Estimated by a model fitted to DFT

Within ML-DFT-HSE06, an Ag–Mn defect pair (Ag(Y)–Mn(i)) in cubic yttrium(III) oxide (remark: shallow levels aren't counted) is found to have a transition level above valence band (+4/+3) of 0.04 eV. Mo migration by the interstitial mechanism in GeO2 (P42/mnm) (rutile, charge +4) was studied in ML-DFT-r2SCAN, where its migration barrier equals 1.81 eV. Within surrogate DFT-r2SCAN, diffusion of the Ru(C)-Vac(C) complex in cubic titanium monocarbide (TiC) (Fm-3m) (rock-salt) is found to have a migration barrier of 4.6 eV. A C–N defect pair (C(La)–N(i)) in hexagonal lanthanum(III) oxide was studied in ML-estimated DFT-HSE06 (remark: shallow levels aren't counted), where its transition level above valence band (0/-2) equals 4.01 eV. Within ML-estimated DFT-HSE06, a Mo–Li defect pair (Mo(Ga)–Li(i)) in β-gallia (C2/m) is found to have a binding energy (positive if they attract) (Fermi level at the conduction band's bottom) of 0.08 eV. Within ML-estimated DFT-HSE06, an I–Sc defect pair (IO–ScHf) in monoclinic HZO (HfZrO4) (Pc) (ordered arrangement of the alloy atoms) (remark: shallow levels aren't counted) is found to have a transition level above valence band (0/-2) of 5.02 eV. Within ML-predicted DFT-HSE06, a Ga–Fe defect pair (Ga(Al)–Fe(i)) in wurtzite aluminum nitride is found to have a binding energy (positive if they attract) (Ga_Al(0) + Fe_i(+1) → Ga_Al–Fe_i(+1)) of 0.05 eV. Migration of the Pd interstitial in tetragonal stannic oxide (SnO2) (P4_2/mnm) (rutile, q = +4) was studied in ML-estimated DFT-r2SCAN, where its migration barrier equals 1.31 eV. Migration of the Mn interstitial in hexagonal silicon carbide (SiC) (P6_3mc) (4H, q = 0) was studied in estimated DFT-r2SCAN, where its migration barrier equals 2.42 eV. Within surrogate DFT-HSE06, F on As's site next to interstitial Cu in zinc-blende GaAs (F-43m) (remark: shallow levels aren't counted) is found to have a transition level above valence band (+3/+1) of 0.22 eV. A C–Fe defect pair (CLa–FeAl) in rhombohedral perovskite lanthanum aluminum oxide was studied in surrogate DFT-HSE06 (remark: shallow levels aren't counted), where its transition level above valence band (+3/+2) equals 0.39 eV. Within surrogate DFT-HSE06, F on O's site next to interstitial Cr in monoclinic HfO2 (P21/c) is found to have a binding energy (positive if they attract) (F_O(+1) + Cr_i(+1) → F_O–Cr_i(+2)) of -0.17 eV. Within ML-predicted DFT-HSE06, a Lu–Ti defect pair (LuMg–TiMg) in cubic magnesia (MgO) (Fm-3m) is found to have a binding energy (positive if they attract) (between neutral defects) of 0.46 eV. A Si–Sn defect pair (SiAl–SnAl) in corundum (aluminium oxide) was studied in ML-predicted DFT-HSE06, where its binding energy (positive if they attract) (between neutral defects) equals 2.65 eV. Within estimated DFT-r2SCAN, Ru migration by the interstitial mechanism in InP (F-43m) (zinc-blende, charge 0) is found to have a migration barrier of 0.89 eV. A Cu–Li defect pair (Cu(Ga)–Li(i)) in wurtzite gallium(III) nitride (P6_3mc) was studied in ML-estimated DFT-HSE06, where its binding energy (positive if they attract) (between neutral defects) equals 3.39 eV. Within surrogate DFT-r2SCAN, migration of the Si interstitial in cubic cadmium telluride (CdTe) (F-43m) (zinc-blende, q = +2) is found to have a migration barrier of 0.67 eV. A B–Nb defect pair (BSi–NbGe) in zinc-blende SiGe (ordered arrangement of the alloy atoms) was studied in estimated DFT-HSE06, where its binding energy (positive if they attract) (between neutral defects) equals 1.33 eV. Within surrogate DFT-r2SCAN, migration of the S interstitial in cubic gallium antimonide (GaSb) (F-43m) (zinc-blende, q = -2) is found to have a migration barrier of 1.21 eV. A Ge–Sn defect pair (GeSi–SnSi) in beta-silicon nitride was studied in ML-DFT-HSE06 (remark: shallow levels aren't counted), where its transition level above valence band (0/-2) equals 4.2 eV. A P–Sc defect pair (PW–ScW) in tungstenite (tungsten disulphide) (P6_3/mmc) was studied in ML-DFT-HSE06, where its binding energy (positive if they attract) (Fermi level at the valence band's top) equals 0.36 eV. An Al–Ge defect pair (AlZn–GeIn) in monoclinic IGZO (InGaZnO4) (P2/m) (ordered arrangement of the alloy atoms) was studied in estimated DFT-HSE06, where its binding energy (positive if they attract) (between neutral defects) equals -0.31 eV. Within estimated DFT-HSE06, Sc on Si's site next to interstitial O in alpha-quartz SiO2 (P3221) is found to have a binding energy (positive if they attract) (Sc_Si(0) + O_i(0) → Sc_Si–O_i(0)) of 1.89 eV. A Si–Ni defect pair (Si(B)–Ni(i)) in h-boron nitride was studied in ML-estimated DFT-HSE06, where its binding energy (positive if they attract) (between neutral defects) equals 1.09 eV. Within surrogate DFT-HSE06, a S–In defect pair (S(O)–In(i)) in bixbyite indium sesquioxide (Ia-3) (remark: shallow levels aren't counted) is found to have a transition level above valence band (+3/+1) of 2.47 eV. A Zr–N defect pair (Zr(Sr)–N(i)) in tetragonal strontium titanium oxide (I4/mcm) was studied in ML-predicted DFT-HSE06, where its binding energy (positive if they attract) (Zr_Sr(+2) + N_i(+1) → Zr_Sr–N_i(+3)) equals 0.45 eV. An O–Pd defect pair (OC–PdC) in cubic diamond (carbon) was studied in estimated DFT-HSE06, where its binding energy (positive if they attract) (between neutral defects) equals 4.65 eV. Within ML-predicted DFT-HSE06, a Ba–La defect pair (BaBe–LaBe) in bromellite (beryllia) (remark: shallow levels aren't counted) is found to have a transition level above valence band (+2/+1) of 1.07 eV. Na at an interstitial site next to vanadium at an interstitial site in rutile titania (P4_2/mnm) was studied in estimated DFT-HSE06, where its binding energy (positive if they attract) (Na_i(+1) + vanadium_i(+1) → Na_i–vanadium_i(+2)) equals 0.11 eV. Within ML-estimated DFT-HSE06, As migration by the interstitial mechanism in ZrSiO4 (I41/amd) (zircon-type, charge +1) is found to have a migration barrier of 0.72 eV. Within ML-DFT-HSE06, a Zn–vacancy defect pair (ZnGe–VGe) in diamond-cubic germanium (remark: shallow levels aren't counted) is found to have a transition level below conduction band (-1/-2) of 0.46 eV. Ba on Zr's site next to N on O's site in monoclinic ZrO2 (P21/c) was studied in ML-predicted DFT-HSE06 (remark: shallow levels aren't counted), where its transition level above valence band (+5/+3) equals 0.63 eV.